Estimates for ideal, clean interfaces

Q: What does surrogate r2SCAN+rVV10 give for a monoclinic TaSe3(001)/tetragonal TaP(101) junction?
A: The interfacial work of separation is 1.16 J m-2.

Q: What does surrogate r2SCAN+rVV10 give for Pnma PdGe(011) on P4/nmm BiOF(001) (remark: this method failed a lab check: work of separation)?
A: The interfacial work of separation is 0.45 J m-2.

Task: estimate the surrogate r2SCAN+rVV10 result for an A15 Nb3Te(110)/cubic Na2S(110) junction (remark: this method failed a lab check: work of separation).
Answer: interfacial work of separation 1.33 J m-2

Task: estimate the surrogate r2SCAN+rVV10 result for an orthorhombic Nb2C(100)/tetragonal Ta2Ni(101) junction.
Answer: interfacial work of separation 5.26 J m-2

Task: estimate the surrogate r2SCAN+rVV10 result for a cubic TiW(100) [bcc (100)]/cubic BaTe(100) junction (remark: this method failed a lab check: work of separation).
Answer: interfacial work of separation 1 J m-2

Q: What does surrogate r2SCAN+rVV10 give for a cubic Nb3Pt(100)/rock-salt KF(100) junction (remark: this method failed a lab check: work of separation)?
A: The interfacial work of separation is 0.93 J m-2.

Q: What does surrogate r2SCAN+rVV10 give for P-4m2 HgCdTe2(001) [zincblende (100)] on P63/m LaBr3(11-20)?
A: The interfacial work of separation is 0.21 J m-2.

Task: estimate the surrogate r2SCAN+rVV10 result for a L12 NbRh3(100)/orthorhombic GeSe(100) junction (remark: this method failed a lab check: work of separation).
Answer: interfacial work of separation 2.37 J m-2

Q: What does surrogate r2SCAN+rVV10 give for a cubic Sc3InN(110)/cubic LaZn(111) junction?
A: The interfacial work of separation is 2.15 J m-2.

Task: estimate the surrogate r2SCAN+rVV10 result for a hexagonal Tm(0001)/cubic SrF2(111) junction (remark: this method failed a lab check: work of separation).
Answer: interfacial work of separation 0.87 J m-2

Task: estimate the surrogate r2SCAN+rVV10 result for a tetragonal Ta2Si(211)/tetragonal ZrH2(101) junction.
Answer: interfacial work of separation 2.82 J m-2

Task: estimate the surrogate r2SCAN+rVV10 result for Pm-3m FeNi3(110) on R-3m CuGaO2(01-12) (remark: this method failed a lab check: work of separation).
Answer: interfacial work of separation 1.72 J m-2

Q: What does surrogate r2SCAN+rVV10 give for P6/mmm YSi2(10-11) on R-3m NaInSe2(01-12) (remark: this method failed a lab check: work of separation)?
A: The interfacial work of separation is 0.63 J m-2.

Q: What does surrogate r2SCAN+rVV10 give for a cubic Si(111)/orthorhombic PbCl2(001) junction?
A: The interfacial work of separation is 0.99 J m-2.

Q: What does surrogate r2SCAN+rVV10 give for P3121 IrGe4(0001) on P-3m1 CaMg2N2(0001) (remark: this method failed a lab check: work of separation)?
A: The interfacial work of separation is 1.67 J m-2.

Task: estimate the surrogate r2SCAN+rVV10 result for a cubic ScPd3(110)/tetragonal NbTe4(110) junction.
Answer: interfacial work of separation 2.15 J m-2

Q: What does surrogate r2SCAN+rVV10 give for an orthorhombic TcP3(100)/6H SiC(0001)B junction?
A: The interfacial work of separation is 3.68 J m-2.

Q: What does surrogate r2SCAN+rVV10 give for Im-3m Cr(110) on Fd-3m ZnCr2O4(110) (remark: this method failed a lab check: work of separation)?
A: The interfacial work of separation is 2.45 J m-2.

Q: What does surrogate r2SCAN+rVV10 give for a marcasite-type NiSb2(010)/hexagonal SrPd5(10-10) junction?
A: The interfacial work of separation is 2.89 J m-2.

Task: estimate the surrogate r2SCAN+rVV10 result for a B2 VTc(100)/cubic Laves phase PrPt2(100) junction.
Answer: interfacial work of separation 3.91 J m-2

Task: estimate the surrogate r2SCAN+rVV10 result for an α-Ga(100)/hexagonal Li3As(10-10) junction (remark: this method failed a lab check: work of separation).
Answer: interfacial work of separation 0.94 J m-2

Task: estimate the surrogate r2SCAN+rVV10 result for an anti-ThCr2Si2-type Gd2BiO2(001)/fcc Cu(100) junction.
Answer: interfacial work of separation 2.25 J m-2

Q: What does surrogate r2SCAN+rVV10 give for an orthorhombic Mo2C(101)/fluorite-type HgF2(111) junction (remark: this method failed a lab check: work of separation)?
A: The interfacial work of separation is 3.82 J m-2.

Task: estimate the surrogate r2SCAN+rVV10 result for a hexagonal TaB2(0001)/perovskite YCrO3(110) junction (remark: this method failed a lab check: work of separation).
Answer: interfacial work of separation 2.56 J m-2